ML estimates for possibly hypothetical materials (not calculations):

Task: estimate the ML-r2SCAN+rVV10 with HSE06 band edges result for R-3 ZnTiO3(0001) on C2/c MgGeO3(110).
Answer: valence band step from MgGeO$_{3}$ to ZnTiO$_{3}$ 0.61 eV

Q: What does ML-r²SCAN give for barium selenate in I4$_{1}$/a?
A: The hole effective mass m$_{p}$* is 7.7 m_e.

Q: What does ML-r2SCAN+rVV10 give for Sc2P7RuAu6 in P4/mmm?
A: The modulus of elasticity in shear is 33.3 GPa.

Q: What does ML-r2SCAN+rVV10 give for melt-quenched amorphous B$_{0.8}$Ca$_{0.2}$O$_{0.933}$N$_{0.311}$ (remark: a learned potential made the glass)?
A: The volumetric mass density is 2.33 g/cc.

Task: estimate the ML-r2SCAN on a learned potential's paths result for interstitial Al (Al$_{i}$) diffusion in Sc-Al compound ScAl in Pm$\bar{3}$m (path: the easiest).
Answer: migration barrier E$_{m}$ 0.48 eV

Task: estimate the ML model of a dielectric-dependent hybrid + SOC result for the KTaO$_{3}$/LaAl$_{x}$Y$_{1-x}$O$_{3}$ (x = 0.5) interface, pseudomorphic on KNb$_{0.75}$Sb$_{0.25}$O$_{3}$(001) (remark: this method failed a lab check).
Answer: conduction band step from KTaO$_{3}$ to LaAl$_{0.5}$Y$_{0.5}$O$_{3}$ 2.99 eV

Task: estimate the ML-RPBE result for the (112) surface of Ir2ZnAl in I4/mmm.
Answer: DFT-RPBE CO adsorption energy -2.06 eV

Q: What does ML-GGA-PBEsol give for CuNb$_{2}$CSe$_{2}$ in P3m1?
A: The modulus of elasticity in shear is 68 GPa.

Q: What does ML-r2SCAN+rVV10 give for cadmium phosphorus triselenide in R$\bar{3}$?
A: The hole effective mass m$_{p}$* is 0.94 m_e.

Q: What does ML-r²SCAN give for the Y-Ag-Al compound YAg$_{3}$Al in P6$_{3}$/mmc?
A: The predicted band gap E$_{g}$ is 0.00 eV.

Q: What does ML-r²SCAN give for the Hf-Mo compound HfMo$_{3}$ in I$\bar{4}$m2?
A: The bulk modulus B is 214 GPa.

Task: estimate the ML-HSE result for TiFeBO4 in P-4.
Answer: high-frequency dielectric constant 4.69